Predictions of a model fitted to DFT for real and hypothetical materials

| compound | functional | density [g/cm³] |
|---|---|---|
| non-crystalline Sr0.56Si0.25Ta0.19O1.21N0.21 | an ML model of a learned potential | 4.81 |